Machine-learning estimates, not calculations

Nb₂C(201)/PtS(110) by ML-r2SCAN+rVV10 (remark: this method failed a lab check: work of separation) => work of interfacial separation 3.5 J/m²